Learned estimates of DFT results for materials that may not exist:

| Crystal | Theory | Remark | Electron barrier [eV] |
|---|---|---|---|
| amorphous Zn0.8Hf0.2O1.2/Si | ML-r2SCAN with hybrid band edges | a learned potential made the glass; this method failed a lab check | -0.33 |
| amorphous Er0.6Y0.4O1.5/3C-SiC | ML-r2SCAN with hybrid band edges | a learned potential made the glass; this method failed a lab check; 4f levels left out | 2.72 |
| amorphous Nb0.8Si0.2O1.6/GaN | ML-r2SCAN with hybrid band edges | a learned potential made the glass; this method failed a lab check | 0.84 |
| amorphous Ga2Pt2O7/Si | ML-r2SCAN with hybrid band edges | a learned potential made the glass; this method failed a lab check | 0.46 |
| amorphous Hf0.6La0.4O1.54N0.17/4H-SiC | ML-r2SCAN with hybrid band edges | a learned potential made the glass; this method failed a lab check | 0.48 |
| amorphous In0.5Sc0.5O1.29N0.14 on 4H-SiC | ML-r2SCAN with hybrid band edges | a learned potential made the glass; this method failed a lab check | -1.36 |
| amorphous Be0.9Ge0.1O1.1/GaN | ML-r2SCAN with hybrid band edges | a learned potential made the glass; this method failed a lab check | 2.59 |
| amorphous TiO2/Si3Ge | ML-r2SCAN with hybrid band edges | a learned potential made the glass; this method failed a lab check | 0.26 |